These calculated values have been blurred a little, so none is exact.

For a system consisting of Lu2Ti2O7(110)/Li2S(110), the approximate r2SCAN+rVV10 with HSE06 band edges barrier height for holes going from the film to the substrate is about -1.3 eV.
The barrier height for holes going from the film to the substrate that approximate r2SCAN+rVV10 with HSE06 band edges assigns to Fm-3m SrS(100) on Pmn21 AgCd2GaS4(100) is about -0.29 eV.
For a system consisting of La2SiO5(010)/CaZnF4(101), the approximate r2SCAN+rVV10 with HSE06 band edges barrier height for holes going from the film to the substrate is about 2.7 eV.
For a system consisting of tetragonal GeO2(110)/ZnGeAs2(101), the approximate r2SCAN+rVV10 with HSE06 band edges barrier height for holes going from the film to the substrate is -3.6 eV.
Turning to CdCN2(11-20)/perovskite CaSnO3(001), the approximate r2SCAN+rVV10 with HSE06 band edges barrier height for holes going from the film to the substrate amounts to about 1.37 eV.
In approximate r2SCAN+rVV10 with HSE06 band edges, the barrier height for holes going from the film to the substrate associated with Rh2S3(001)/Ag2SeO4(011) is about 0.6 eV.
Estimated barrier height for holes going from the film to the substrate for Sr2Si(001)/cubic GeTe(100) (approximate r2SCAN+rVV10 with HSE06 band edges): about 0.02 eV.
Using approximate r2SCAN+rVV10 with HSE06 band edges, we find that the barrier height for holes going from the film to the substrate for C2/c Li3TaO4(010) on Amm2 BaTiO3(100) is -0.60 eV.
If approximate r2SCAN+rVV10 with HSE06 band edges is used for La4O4Se3(100)/cubic GeTe(100), the resulting barrier height for holes going from the film to the substrate is about -1.41 eV.
Property: barrier height for holes going from the film to the substrate; system: Zr2N2S(0001)/Cu2O(111); approximate r2SCAN+rVV10 with HSE06 band edges value: -0.6 eV.
In this work, the barrier height for holes going from the film to the substrate for Bi2GeTe4(0001)/LaN(100) at the approximate r2SCAN+rVV10 with HSE06 band edges level is 0.05 eV.
Note on PtS(101)/Cs2S3(010): barrier height for holes going from the film to the substrate with approximate r2SCAN+rVV10 with HSE06 band edges is about 0.1 eV.
